| formula | space group | method | result |
|---|---|---|---|
| Al2Sr3N4 | C2/c, #15 | ML-r²SCAN | high-frequency dielectric constant ε∞ 5.12 |
| MgTaNbO6 | P-31c | ML-HSE06 | high-frequency dielectric constant ε∞ 4.28 |
| Lu4Sr3O9 | P63/mcm, #193 | ML-r²SCAN and HSE06 | high-frequency dielectric constant ε∞ 3.50 |
| Cd(NH3)F2·H2O | Cm, #8 | ML-r²SCAN | high-frequency dielectric constant ε∞ (r2SCAN) 2.48 |
| PdLuSb | Cm, #8 | ML-HSE06 | high-frequency dielectric constant ε∞ 15.9 |
| YKCs2H6 | P4/mmm, #123 | ML-r²SCAN | high-frequency dielectric constant ε∞ 3.01 |
| Sc2GeO5 | Pnma, #62 | ML-r²SCAN | high-frequency dielectric constant ε∞ (r2SCAN) 4.27 |
| CsYCaS3 | Cmcm | ML-r²SCAN | high-frequency dielectric constant ε∞ (r2SCAN) 4.28 |
| C6H12CaMnO12 | C2/c, #15 | ML-r²SCAN | high-frequency dielectric constant ε∞ (r2SCAN) 2.45 |
| USiNb2O10 | Fddd, #70 | ML-r²SCAN | high-frequency dielectric constant ε∞ 4.32 |
| Cs2Se2 | P-62m | ML-HSE06 | high-frequency dielectric constant ε∞ 3.28 |
| AlBiO3 | Cmc21, #36 | ML-r²SCAN | high-frequency dielectric constant ε∞ (r2SCAN) 4.87 |